# Properties predicted by machine learning for known or invented materials

Formula  Symmetry  Case  Functional  Remark  Result
Hf2TiAuN  P4/mmm  -  ML-r2SCAN meta-GGA  -  bulk modulus B 187 GPa
(100)-oriented ScPdCu2 surface  Pmmn  -  ML-r2SCAN meta-GGA  -  electron work function 4.11 eV
In0.6875Al0.3125As0.6875P0.3125/In0.4375Al0.5625As on GaAs(001)  -  -  ML-HSE06 with spin–orbit coupling  this method failed a lab check  valence band offset (first layer relative to the second layer) 0.06 eV
Ti17TcGe4C14  R3m  -  ML-r2SCAN meta-GGA  -  shear modulus μ 151 GPa
bilayer Ti2VS2  -  -  ML-r2SCAN+rVV10  this method failed a lab check  work of separation 0.452 J m-2
Be9Si3Se2S4F18  C2  -  ML-r2SCAN+U and HSE06  -  εs 4.74
HfSc2CuP4O16  Fm-3m  -  ML-r2SCAN meta-GGA  -  enthalpy of formation -2.78 eV per atom
BaYAgTe3  Cmcm  substitutional potassium impurity at the barium site (K_Ba), in the growth that favours it most  ML-r2SCAN+rVV10 with HSE06 band edges  further charges may be stable  defect formation energy with EF halfway between the VBM and CBM -0.30 eV